# Properties predicted by machine learning for materials that may not exist (not simulated directly)

[ML-HSE06] Li₄V₉Cd₂Fe₈O₃₄ (P1): ε_inf = 4.74
[ML-r2SCAN and r2SCAN+rVV10] RbLi(NH₂)₂ (Pnma): ε_inf = 2.69
[ML-HSE06] Tl₂GaSb₂As₅O₂₀ (P2₁): ε_inf = 3.13
[ML-r2SCAN] BaMgI4 (C2/m): electronic dielectric permittivity ε_el (r2SCAN meta-GGA) = 3.67
[ML-r2SCANh] RbYSe2 (P63/mmc): ε_inf = 4.72
[ML-HSE06] HfOSe (P213): ε_inf = 7.03
[ML-HSE06] RbSbS₂ (I4₁22): ε_inf = 4.94
[ML-HSE06] K6Co7SO16 (Cm): ε_inf = 3.78
[ML-HSE06, on the structure from r2SCAN+U] AcLaMnCdO₆ (R3m): ε_inf = 5.20
[ML-HSE06] ScOI (Pmmn): ε_inf = 4.15
[ML-HSE06] La3BiSb2O10 (P21): ε_inf = 4.50
[ML-r2SCAN] NbOF₃ (P2₁2₁2₁): electronic dielectric permittivity ε_el (r2SCAN meta-GGA) = 3.08
[ML-r2SCAN] CuInSeS (Cc): ε_inf = 10.2
[ML-r2SCAN] Sr₂Ca(AsO₄)₂ (R-3m): ε_inf = 3.22
[ML-HSE06] CaFeSn2O6 (P1): ε_inf = 3.88
[ML-HSE06] NiWSiO₆ (P-1): ε_inf = 4.31
[ML-HSE06] Mg2Al3Si9PN18 (P-1): ε_inf = 4.01
[ML-r2SCAN+U and HSE06] Li₂VOF₄ (Cc): ε_inf = 2.45
[ML-r2SCAN] Ba₂La₃YSc₄As₂O₁₈ (R3m): ε_inf = 4.64
[ML-r2SCAN] Wadsley–Roth Nb₉O₂₁(PO₄) (I-4): electronic dielectric permittivity ε_el (r2SCAN meta-GGA) = 5.03
[ML-r2SCAN] Mg₃Ga₃N₅ (magnesium gallium nitride) (R3m): electronic dielectric permittivity ε_el (r2SCAN meta-GGA) = 5.34
[ML-HSE06] Sc₂YAlO₆ (scandium yttrium aluminum oxide) (P2₁/c): ε_inf = 3.97
[ML-r2SCAN] CsTaSeBr₄ (C2): electronic dielectric permittivity ε_el (r2SCAN meta-GGA) = 3.97
[ML-PBEsol+U] Sc₂Mo₂O₇ (scandium molybdenum oxide) (I4₁/a): ε_inf = 7.31
[ML-HSE06] AuGeNbO5 (Pca21): ε_inf = 4.31
[ML-r2SCAN] Rb2LiTiSb2 (Ibam): electronic dielectric permittivity ε_el (r2SCAN meta-GGA) = 6.79
[ML-r2SCAN] Cu₃TaSe₄ (copper tantalum selenide) (P-43m): electronic dielectric permittivity ε_el (r2SCAN meta-GGA) = 6.52
[ML-r2SCAN] BaNa₁₀AlPo₃H₉ (P2₁): electronic dielectric permittivity ε_el (r2SCAN meta-GGA) = 4.23
[ML-r2SCAN] SrBi₄Si₃O₁₃ (P6₃): ε_inf = 4.20
[ML-r2SCAN] ordered ZnAs₀.₅P₁.₅ (Cmc2₁): electronic dielectric permittivity ε_el (r2SCAN meta-GGA) = 9.8
[ML-r2SCAN] Si₇GeH₄N₁₂ (P-1): electronic dielectric permittivity ε_el (r2SCAN meta-GGA) = 3.51
[ML-HSE06] LiCdF3 (Cmcm): ε_inf = 2.32